Surrogate-model predictions

## wurtzite AlN, Zn on Al's site next to Zn on Al's site
ML-estimated HSE06 results
remark: shallow levels aren't counted
thermodynamic charge transition level (-1/-2) from the valence band: 1.76 eV

## zinc-blende InP, As occupying one P site and Ca at a site normally held by In on neighbouring sites
ML-HSE06 results
binding energy (positive if they attract) (As_P(0) + Ca_In(-1) → As_P–Ca_In(-1)): -0.03 eV

## monoclinic ZrO2, extra, interstitial Li atom beside N in place of one O atom
estimated HSE06 results
binding energy (attraction positive) for N_O(+4) + Li_i(+1) → N_O–Li_i(+5): -0.31 eV

## bixbyite In2O3 (Ia-3), nearest-neighbor pair of N substituting for O and substitutional As on the O sublattice
surrogate HSE06 results
remark: shallow levels aren't counted
ε(+5/+4) − E_V: 0.18 eV

## polar orthorhombic HfO2, Zr substituting for Hf as a nearest neighbour of substitutional Se on the O site
ML-predicted HSE06 results
remark: shallow levels aren't counted
depth of the +4/+2 level below the CBM: 5.02 eV

## wurtzite GaN, Mg on Ga's site next to interstitial O
surrogate HSE06 results
binding energy, neutral complex from neutral partners: 1.47 eV

## bulk 2H-WSe2, Ca substituting for W paired with a Mn_i interstitial
ML-estimated HSE06 results
remark: shallow levels aren't counted
-1/-2 charge-state transition energy above the VBM: 1.36 eV

## β-Si3N4, mobile interstitial Sn [+1]
ML-estimated r2SCAN results
long-range migration barrier: 0.14 eV

## monoclinic Ga2O3, vacancy of Ga next to a vacancy of Ga
surrogate HSE06 results
remark: shallow levels aren't counted
ε(-4/-5) above the valence band maximum: 2.89 eV

## anatase TiO2 (I41/amd), complex of tellurium replacing an oxygen atom and a lithium atom at an interstitial site
ML-predicted HSE06 results
remark: shallow levels aren't counted
transition level above valence band (+7/+5): 1.38 eV

## rutile SnO2, Fe(Sn) diffusing via V(Sn) with charge 0
estimated r2SCAN results
rate-limiting migration barrier: 3.38 eV

## zinc-blende GaSb, Sn_Ga-Cu_i complex
ML-estimated HSE06 results
association energy for Sn_Ga(+1) + Cu_i(+1) + 2 e⁻ → Sn_Ga–Cu_i(0): -0.04 eV

## α-quartz SiO2, Re_Si substitution paired with a Fe atom at an interstitial site
ML-estimated HSE06 results
binding energy of the neutral pair: 0.96 eV

## alpha-Al2O3, nearest-neighbor pair of a tellurium atom occupying an oxygen site and substitutional silicon on the oxygen sublattice
ML-estimated HSE06 results
remark: shallow levels aren't counted
ε(+8/+6) referenced to the valence band edge: 0.27 eV

## hafnon, HfSiO4, Sc at a site normally held by Hf and La substituting for Hf on neighbouring sites
ML-HSE06 results
binding energy (attraction positive) for La_Hf(0) + Sc_Hf(-1) → La_Hf–Sc_Hf(-1): 0.19 eV

## 4H-SiC (P63mc), interstitial Co next to interstitial H
ML-estimated HSE06 results
remark: shallow levels aren't counted
(0/-1) level measured from the valence band maximum: 3.09 eV

## hexagonal La2O3 (P-3m1), Hf_La-Hf_La pair
surrogate HSE06 results
binding energy (attraction positive) for Hf_La(-1) + Hf_La(0) → Hf_La–Hf_La(-1): 0.45 eV

## rock-salt MgO, Sc on interstitial sites with charge +3
ML-HSE06 results
migration enthalpy: 2.11 eV

## diamond cubic Si, interstitial Li next to interstitial Na
ML-estimated HSE06 results
binding energy at E_F = the conduction band's bottom: 0 eV

## orthorhombic Si2N2O, C on N's site next to interstitial Li
ML-HSE06 results
pair binding energy for a Fermi level at mid-gap: 1.33 eV

## zinc-blende GaP, As on P's site next to Ta on Ga's site
surrogate HSE06 results
binding energy of the neutral pair: 0.24 eV

## In0.5Ga0.5As, with In and Ga in alternate (001) planes (the real alloy is mostly random), complex of copper at an indium site and substitutional hafnium on the indium sublattice
surrogate HSE06 results
binding energy for E_F pinned at the valence band's top: 0.25 eV

## ZnS (F-43m), hafnium migration by the interstitial mechanism, zinc-blende, charge 0
ML-predicted HSE06 results
migration enthalpy: 1.33 eV

## diamond-cubic Ge, nearest-neighbor pair of indium on the germanium site and chlorine in place of one germanium atom
ML-HSE06 results
neutral-state association energy: 1.84 eV

## BAs, +2 state of Ge_i, zinc-blende
ML-estimated r2SCAN results
migration barrier: 1.91 eV

## BN (P63/mmc), migration of interstitial Ge, hexagonal, charge -2
ML-predicted HSE06 results
diffusion barrier: 0.63 eV

## wurtzite ZnO, Ag substituting for Zn in the first coordination shell of the Ba-on-Zn substitution
ML-HSE06 results
remark: shallow levels aren't counted
+1/0 level relative to the VBM: 0.3 eV

## Cu2O (Pn-3m), interstitial I atom [+1], cuprite
estimated HSE06 results
rate-limiting migration barrier: 0.44 eV

## wurtzite BeO (P63mc), nearest-neighbour configuration of Ga substituting for O and a single H interstitial
ML-HSE06 results
charge-neutral pair binding energy: 4.91 eV

## InGaZnO4 (P2/m), Fe occupying one Zn site and Sr on the Zn sublattice side by side, an ordered alloy
ML-HSE06 results
pair binding energy at total charge +1: 0.12 eV

## Sc2O3 (Ia-3), Pd_i in charge state +3, bixbyite
ML-r2SCAN results
rate-limiting migration barrier: 1.88 eV

## HfZrO4 (Pc), nearest-neighbour pair of one Si atom in place of a host Zr atom and one Mn atom in place of a host Zr atom, an ordered alloy
surrogate HSE06 results
neutral binding energy: 0.36 eV